Estimates for ideal, clean interfaces

Calculations on the berlinite-structured AlPO4(10−12)–Pt(001) interface with ML-predicted r²SCAN+rVV10 (remark: this method failed a lab check: a work of adhesion's change between two substrates) yield an interface separation energy of 0.69 J m-2.
With ML-predicted r²SCAN+rVV10, we obtain for WSe2(0001) (P63/mmc) covered by GeTe(100) (Fm-3m) a work of separation per unit area of 0.34 J m-2.
Calculations on ThRh3(100) (Pm-3m) covered by PaIr3(110) (Pm-3m) with ML-predicted r²SCAN+rVV10 yield a work of separation per unit area of 5.1 J m-2.
Calculations on TaRu(110) (P4/mmm) covered by SrPd5(10-10) (P6/mmm) with ML-predicted r²SCAN+rVV10 yield a work of separation per unit area of 4.61 J m-2.
Calculations on W(110) (Im-3m) covered by LuIr2(110) (Fd-3m) with ML-predicted r²SCAN+rVV10 yield a work of separation per unit area of 5.06 J m-2.
Calculations on the TaN-ended TaN(10−11) (tungsten carbide type)–CuAu(101) interface with ML-predicted r²SCAN+rVV10 (remark: this method has passed no lab check, and failed one on pairs that react) yield an interface separation energy of 2.4 J m-2.
With ML-predicted r²SCAN+rVV10, we obtain for Sc2C(0001) (P-3m1) covered by W(110) (Pm-3n) a work of separation per unit area of 3.25 J m-2.
Calculations on GeTe(100) (Fm-3m) covered by SiC(110) (F-43m) with ML-predicted r²SCAN+rVV10 yield a work of separation per unit area of 1.56 J m-2.
Calculations on P63/mmc Na3Sb(10-10) on P-3m1 SrMg2N2(0001) with ML-predicted r²SCAN+rVV10 yield a work of separation per unit area of 0.48 J m-2.
With ML-predicted r²SCAN+rVV10, we obtain for Fm-3m TiC(100) on P63/mmc Ti2AlC(0001) a work of separation per unit area of 4.1 J m-2.
Calculations on SrIn2O4(001) (Pnma) covered by SrTiO3(110) (Pm-3m) with ML-predicted r²SCAN+rVV10 yield a work of separation per unit area of 1.58 J m-2.
With ML-predicted r²SCAN+rVV10, we obtain for RuO2(101) (P42/mnm) covered by TiSe2(0001) (P-3m1) a work of separation per unit area of 0.37 J m-2.
Calculations on Sr4As2O(001) (I4/mmm) covered by Al2TiO5(010) (Cmcm) with ML-predicted r²SCAN+rVV10 yield a work of separation per unit area of 0.63 J m-2.
With ML-predicted r²SCAN+rVV10, we obtain for Ca3Ti2O7(100) (Cmc21) covered by ZrSe3(001) (P21/m) a work of separation per unit area of 0.44 J m-2.
Calculations on Fd-3m Mg2GeO4(111) on R-3m RbTmO2(0001) with ML-predicted r²SCAN+rVV10 yield a work of separation per unit area of 0.71 J m-2.
Calculations on PbSe(100) (Fm-3m) covered by Ta(100) (Im-3m) with ML-predicted r²SCAN+rVV10 (remark: this method failed a lab check: work of separation) yield a work of separation per unit area of 2.57 J m-2.
Calculations on RuP2(010) (Pnnm) covered by Pt(111) (Fm-3m) with ML-predicted r²SCAN+rVV10 (remark: this method failed a lab check: work of separation) yield a work of separation per unit area of 3.56 J m-2.
With ML-predicted r²SCAN+rVV10, we obtain for Cmcm Pd3Te2(110) on R-3m SrUO4(01-12) (remark: this method failed a lab check: work of separation) a work of separation per unit area of 0.63 J m-2.
Calculations on HfO2(100) (Pca21) covered by LiOH(001) (P4/nmm) with ML-predicted r²SCAN+rVV10 yield a work of separation per unit area of 1.14 J m-2.
With ML-predicted r²SCAN+rVV10, we obtain for the X1 oxyorthosilicate-structured La2SiO5(−101)–Ni(001) interface (remark: this method failed a lab check: a work of adhesion's change between two substrates) an interface separation energy of 1.46 J m-2.
Calculations on PdTe(10-10) (P63/mmc) covered by Ru2B3(10-10) (P63/mmc) with ML-predicted r²SCAN+rVV10 yield a work of separation per unit area of 1.82 J m-2.
With ML-predicted r²SCAN+rVV10, we obtain for LiI(110) (Fm-3m) covered by Al4C3(0001) (R-3m) a work of separation per unit area of 0.29 J m-2.
Calculations on Li2Te(111) (Fm-3m) covered by Cd(0001) (P63/mmc) with ML-predicted r²SCAN+rVV10 (remark: this method failed a lab check: work of separation) yield a work of separation per unit area of 0.44 J m-2.
Calculations on the Y-ended aluminium diboride-structured YB2(0001)–CuAu(101) interface with ML-predicted r²SCAN+rVV10 (remark: this method has passed no lab check, and failed one on pairs that react) yield an interface separation energy of 3 J m-2.